Estimated by a model fitted to DFT

Formula, Method, Remark, W_sep [J/m^2]
Fm-3m TiN(100) on Fm-3m LiBr(100), ML-estimated r²SCAN+rVV10, this method failed a lab check: work of separation, 0.4
Cmcm CrB(010) on Cmcm Nb2B3(010), ML-estimated r²SCAN+rVV10, -, 4.6
Pm-3n Mo3Ge(111) on P63/mmc MoSe2(0001), ML-estimated r²SCAN+rVV10, this method failed a lab check: work of separation, 1.3
Pm-3m ScAl3(111) on P4/nmm BaHfN2(001), ML-estimated r²SCAN+rVV10, this method failed a lab check: work of separation, 0.9